Values estimated by a neural network for real and hypothetical materials (not first-principles results).

ML-r²SCAN+rVV10 predicts that a film of PtAs2(100) on Ge(100) (remark: this method failed a lab check) has a work of separation per unit area of 1.7 J/m2.
ML-r²SCAN+rVV10 gives a film of ZrAl3(001) on Ba3V2O8(0001) (remark: this method failed a lab check) a work of separation per unit area of 0.7 J/m2.
ML-r²SCAN+rVV10 predicts that a film of Co2MnSi(110) on TiSi2(001) [Cmcm] (remark: this method failed a lab check) has a work of separation per unit area of 3.8 J/m2.
ML-r²SCAN+rVV10 gives a film of As(0001) on Bi2O2Te(101) (remark: this method failed a lab check) a work of separation per unit area of 0.4 J/m2.
ML-r²SCAN+rVV10 predicts that a film of Li3P(10-11) on Ir2P(100), fit 2 (remark: this method failed a lab check) has a work of separation per unit area of 2.7 J/m2.
ML-r²SCAN+rVV10 predicts that a film of Zn(0001) on GeF2(011), fit 2 (remark: this method failed a lab check) has a work of separation per unit area of 0.3 J/m2.
ML-r²SCAN+rVV10 gives a film of ε-GaSe(0001) on body-centered cubic W(110), fit 2 (remark: this method failed a lab check) a work of separation per unit area of 1.2 J/m2.
ML-r²SCAN+rVV10 gives P63/mmc Re(10-10) on P2/c GdTaO4(010) (remark: this method failed a lab check) a work of separation per unit area of 1.4 J/m2.